Estimated by a model fitted to DFT

ML-predicted r²SCAN+rVV10 gives P4/nmm ZrSiSe(001) on Pnma LaGaO3(100) (remark: this method failed a lab check: work of separation) a work of separation of 0.38 J/m².
ML-predicted r²SCAN+rVV10 predicts that cubic Fe4N(110) on orthorhombic YSi(010) has a work of separation of 2.98 J/m².
ML-predicted r²SCAN+rVV10 gives Pnma Co2Si(001) on P41212 TeO2(101) (remark: this method failed a lab check: work of separation) a work of separation of 1.48 J/m².
ML-predicted r²SCAN+rVV10 predicts that Pm-3m TbMg(110) on Cmcm BaPd(010) has a work of separation of 0.96 J/m².